Estimates from a network trained on simulations for real and hypothetical materials:

According to ML-HSE06 + spin-orbit coupling, the In0.4375Al0.5625As0.4375P0.5625/Al0.5Ga0.5As0.75Sb0.25 interface, coherently strained to (001)-oriented InP (remark: this method failed a lab check) has a CBO (Al0.5Ga0.5As0.75Sb0.25 − In0.4375Al0.5625As0.4375P0.5625) of 0.10 eV. At the ML-r2SCAN+rVV10 level, Cl7 Cs2 Cu1 (I4/mmm, tetragonal) shows an average electron effective mass of 0.63 m₀. At the ML-r²SCAN level, a single Pt ↔ Sn site swap in Pt2 Sn3 (P63/mmc, hexagonal) (charge: 0) shows a site-exchange energy for two neighboring atoms of 2.18 eV. At the ML-r2SCAN+rVV10 level, the (110) surface of Nd3GaO6 (Cmc21) shows a surface energy γ of 1.18 J/m². According to ML-r²SCAN, the B6 Fe21 V2(110) surface (Fm-3m, cubic) has a surface energy γ of 2.73 J/m². At the ML-HSE06 level, the Ca1 Ni2 O3(110) surface (I41/amd, tetragonal) (from the bulk band edges) shows an IP of 5.11 eV. At the ML model of a dielectric-dependent hybrid + spin-orbit coupling level, the Sr0.5Pb0.5HfO3/Ba0.5Pb0.5HfO3 interface, coherently strained to (001)-oriented Ba0.5Sr0.5Zr0.75Sn0.25O3 (remark: this method failed a lab check) shows a CBO (Ba0.5Pb0.5HfO3 − Sr0.5Pb0.5HfO3) of -0.23 eV. At the ML-r²SCAN level, the (041) surface of Hf3S (Cmcm) shows a surface energy γ of 1.78 J/m². At the ML-r2SCAN+rVV10 with HSE06 band edges level, cubic LiZn(110) deposited on cubic Ag3PO4(100) (remark: this method failed a lab check) shows an n-type Schottky barrier height of 0.19 eV. According to ML-r²SCAN, Hf2Fe3SnSb4 (Pbam) has an elastic shear modulus of 44.8 GPa. According to ML-r²SCAN, Ni3Pd5 (R3m) has a formation energy per atom of 0.03 eV atom⁻¹. At the ML-r2SCAN+rVV10 with HSE06 band edges level, hexagonal AlN(0001)A grown on tetragonal SrMoO4(112) shows a VBO (AlN − SrMoO4) of 1.56 eV.